# Properties predicted by machine learning for real and hypothetical materials (not calculations)

| compound | symmetry | system | functional | remark | result |
|---|---|---|---|---|---|
| BaHo4Si5O17 | P21/m | - | ML-HSE | 4f levels left out | predicted E_g 6.6 eV |
| Zn3InFe4F18 | P2/c | - | ML-HSE | - | predicted E_g 0.8 eV |
| Re3Al3MnCeO20 | P1 | - | ML-r²SCAN | - | predicted E_g 1.3 eV |
| Rb2PbP2O7 | C2/c | - | ML-r²SCAN | without LO-TO splitting | highest optical phonon frequency at Γ 1153 cm⁻¹ |
| Ba0.5Pb0.5ZrO3/YLuO3 on SrTiO3(001) | - | - | an ML model of a dielectric-dependent hybrid with spin–orbit coupling | this method failed a lab check | CBO (second layer relative to the first layer) 2.5 eV |
| Au(001) on an AlF3(11−20) (rhombohedral trifluoride type) substrate | - | - | ML-r2SCAN+rVV10 with HSE06 band edges | - | n-type Schottky barrier 2.0 eV |
| Au(111) on a CaZrO3(001) (orthorhombic perovskite type) substrate | - | - | ML-r2SCAN+rVV10 with HSE06 band edges | - | n-type Schottky barrier 2.7 eV |
| CuCr12Zn2O24 | P1 | (001) slab, from the bulk band edges | ML-r²SCAN | - | VBM depth below vacuum 5.2 eV |
| Hf2Pd on a Ga2AsSb(001) substrate | - | - | ML-r2SCAN with HSE06 band edges | this method failed a lab check | n-type Schottky barrier 0.0 eV |
| SrAl4Mo2WO6 | P2/m | (001) surface | ML-RPBE | - | DFT (RPBE) adsorption energy for H* -0.2 eV |
| Sb4GaTe | Pnma | - | ML-r²SCAN | - | room-temperature resistivity 66 μΩ·cm |
| Ca0.5Pb0.5Sn0.75Ti0.25O3/La0.5Y0.5Al0.25Sc0.75O3 heterostructure grown on YScO3(001) | - | - | an ML model of a dielectric-dependent hybrid with spin–orbit coupling | this method failed a lab check | VBO (first layer relative to the second layer) 0.9 eV |